Estimates for ideal, clean interfaces

{"compound": "monoclinic MoO2(010)/tetragonal Na2HgO2(110) interface", "method": "estimated r2SCAN+rVV10", "remark": "this method failed a lab check: work of separation", "work of separation [J/m²]": 0.51}
{"compound": "orthorhombic PtSi(011)/hexagonal Ta4AlC3(0001) interface", "method": "estimated r2SCAN+rVV10", "work of separation [J/m²]": 3.68}
{"compound": "rhombohedral RbLuS2(0001)/tetragonal ZnSnP2(110) interface", "method": "estimated r2SCAN+rVV10", "work of separation [J/m²]": 0.25}
{"compound": "pyrite-type PdAs2(100)/cubic TaN(100) interface", "method": "estimated r2SCAN+rVV10", "work of separation [J/m²]": 1.98}
{"compound": "Be(0001) in contact with GeO2(110) (rutile type)", "method": "estimated r2SCAN+rVV10", "remark": "this method failed a lab check: a work of adhesion's change between two substrates", "work of separation [J/m²]": 1.19}
{"compound": "P63/mmc Re(10-10) on R32 Ni3Se2(01-12)", "method": "estimated r2SCAN+rVV10", "work of separation [J/m²]": 2.85}
{"compound": "Fm-3m Ca(111) on P213 RuSi(100)", "method": "estimated r2SCAN+rVV10", "remark": "this method failed a lab check: work of separation", "work of separation [J/m²]": 2.68}
{"compound": "pyrite-type PtAs2(100)/cubic KCl(100) interface", "method": "estimated r2SCAN+rVV10", "work of separation [J/m²]": 0.24}
{"compound": "tetragonal NbTe4(100)/tetragonal Zr3GeO8(101) interface", "method": "estimated r2SCAN+rVV10", "remark": "this method failed a lab check: work of separation", "work of separation [J/m²]": 0.57}
{"compound": "cubic LuS(100)/antifluorite Na2Te(111) interface", "method": "estimated r2SCAN+rVV10", "remark": "this method failed a lab check: work of separation", "work of separation [J/m²]": 0.28}
{"compound": "hexagonal TlInS2(0001)/rhombohedral InSe(0001) interface", "method": "estimated r2SCAN+rVV10", "work of separation [J/m²]": 0.22}
{"compound": "Al3Sc(111) in contact with CuAl2-structured Ta2Si(112)", "method": "estimated r2SCAN+rVV10", "remark": "this method has passed no lab check, and failed one on pairs that react", "work of separation [J/m²]": 3.21}
{"compound": "cubic RhSi(100)/cubic ScSb(100) interface", "method": "estimated r2SCAN+rVV10", "work of separation [J/m²]": 1.62}
{"compound": "hexagonal Ta5N6(0001)/trigonal TiS2(0001) interface", "method": "estimated r2SCAN+rVV10", "remark": "this method failed a lab check: work of separation", "work of separation [J/m²]": 2.43}
{"compound": "tetragonal Hf5Te4(110)/chalcopyrite AgGaTe2(101) interface", "method": "estimated r2SCAN+rVV10", "remark": "this method failed a lab check: work of separation", "work of separation [J/m²]": 0.73}
{"compound": "monoclinic LuNbO4(110)/orthorhombic ZnSiN2(120) interface", "method": "estimated r2SCAN+rVV10", "work of separation [J/m²]": 1.77}